crystal, space group, case, functional, remark, result
HfGa2 contact to CdS (0001), -, -, ML-r²SCAN with HSE06 band edges, this method failed a lab check, E_c − E_F at the interface -0.29 eV
ordered Sn0.75Ge0.25S2, I4/mcm, -, ML-r²SCAN+rVV10, -, m_h* 1.28 mₑ
Ca4CoO6(11-20) surface, R-3c, from the bulk band edges, ML-HSE06 hybrid DFT, -, IP 5.07 eV
Sc7Ir3, P63mc, -, ML-r2SCAN meta-GGA, -, heat of formation -0.76 eV atom⁻¹
Na2VF6, Immm, -, ML-r²SCAN+U+rVV10, -, m_h* 14.4 mₑ
PdAg5, Cm, -, ML-r2SCAN meta-GGA, -, heat of formation -0.03 eV atom⁻¹
Ba2CaAl2P4(1 1 2) surface, C2/m, from the bulk band edges, ML-HSE06 hybrid DFT, -, IP 4.05 eV
"hexagonal BN (0001) deposited on α-GaF3 (01-12), fit 2", -, -, ML-r²SCAN+rVV10 with HSE06 band edges, -, valence band lineup (BN measured from GaF3) 5.93 eV
Si channel with an amorphous Hf0.9Ca0.1O1.9 dielectric, -, -, ML-r²SCAN with hybrid band edges, a learned potential made the glass; this method failed a lab check, electron injection barrier 1.61 eV
Sc2MoO6, P42/mnm, "neutral O vacancy, O-rich", ML-r2SCAN meta-GGA, -, formation enthalpy 4.45 eV
TbHCl2, R3m, -, ML-r²SCAN+rVV10, -, electron effective mass m* 1.40 mₑ
SrMg5Bi4, P-3m1, -, ML-HSE06 hybrid DFT, -, predicted energy gap 0.53 eV
Sb (0001)/C-ended Ti3AlC (001) stack, -, -, ML-r²SCAN+rVV10, this method failed a lab check, work of separation 1.24 J m-2
film of body-centered cubic Mo (110) on tetragonal ThOS (001), -, -, ML-r²SCAN+rVV10 with HSE06 band edges, this method failed a lab check, E_c − E_F at the interface -0.23 eV
Sc2TiAl7Fe5Co, I222, -, ML-r2SCAN meta-GGA, -, heat of formation -0.33 eV atom⁻¹
18.8Ta2O5·38.8SiO2·36.2ZrO2·6.3Nb2O5 glass, -, -, ML-r²SCAN+rVV10, a learned potential made the glass, tensile modulus 84 GPa
V5Ag2Pt70Rh3, P4/mmm, -, ML-r2SCAN meta-GGA, -, modulus of rigidity (G) 76 GPa
Tm(BrO3)3(1 0 0) surface, P21/c, from the bulk band edges, ML-HSE06 hybrid DFT, 4f levels left out, IP 8.94 eV
Ca0.47Si0.35Al0.18O0.86N0.386 glass, -, -, ML-r²SCAN+rVV10, a learned potential made the glass, formation energy -2.63 eV atom⁻¹
ordered HgTe0.5Se0.5(11-20) surface, R3m, -, ML-r²SCAN+rVV10, -, surface energy σ 0.26 J m-2
"crystalline MoNb gate on amorphous Al2O3, interfacial oxygen 4.5 nm⁻²", -, -, ML-r2SCAN meta-GGA, a learned potential made the glass, unrelaxed work of separation 2.03 J m-2
bilayer CoC2N2S2, -, -, ML-r²SCAN+rVV10, this method failed a lab check, work of separation 0.219 J m-2
82.4SiO2·10.6La2O3·7.1Al2O3 glass, -, -, ML-r2SCAN meta-GGA, a learned potential made the glass, formation energy -3.09 eV atom⁻¹
Ba2Pd6AsP, R-3m, -, ML-r2SCAN meta-GGA, -, modulus of rigidity (G) 26.0 GPa
HfMo2 contact to ZnSe (001), -, -, ML-r2SCAN meta-GGA, -, energy per unit interface area 0.48 J m-2
Cu6PdIn2, C2/c, -, ML-r2SCAN meta-GGA, -, plasma frequency ω_p 6.57 eV
CoAl contact to InGaAs2 (001), -, -, ML-r2SCAN meta-GGA, -, energy per unit interface area 1.38 J m-2
Mg14AgAl, P4/mmm, -, "ML-r²SCAN, quasi-harmonic to first order", -, α_V/3 at 300 K (r2SCAN) 20.1 ×10⁻⁶ K⁻¹
BaPb4Se5(1 1 0) surface, P4/nmm, -, ML-r²SCAN+rVV10, -, surface energy σ 0.37 J m-2
Ta (110)/Na2O (111) stack, -, -, ML-r²SCAN+rVV10 with HSE06 band edges, -, E_c − E_F at the interface 2.33 eV
Cr6Ni3GeN6, I-42m, -, ML-r2SCAN meta-GGA, -, α_V/3 at 300 K 7.8 ×10⁻⁶ K⁻¹
Na2SrCeTe4, P2/m, -, ML-HSE06 hybrid DFT, -, predicted energy gap 1.16 eV